Machine-learning estimates, not calculations

compound	method	work of interfacial separation [J m⁻²]
Pnma CaTiO3(001) on F-43m SiGe(110)	estimated r²SCAN+rVV10	1.77